Predictions of a model fitted to DFT for real and hypothetical materials (not calculations).

formula, theory, interface energy [J/m²]
TiAl3/GaAs(110) contact, ML-r2SCAN meta-GGA, 1.01
VN/diamond(100) contact, ML-r2SCAN meta-GGA, 3.58
LaNi3/InP(110) contact, ML-r2SCAN meta-GGA, -1.35
FeGe on 3C-SiC(110), ML-r2SCAN meta-GGA, 2.59
MoSi2 on diamond(110), ML-r2SCAN meta-GGA, 4.48
Ti3AlC2/Cd2SeTe(110) contact, ML-r2SCAN meta-GGA, -0.95
La/GaN(10-10) contact, ML-r2SCAN meta-GGA, -1.25
Mo2C/GaAs(100) contact, ML-r2SCAN meta-GGA, 1.72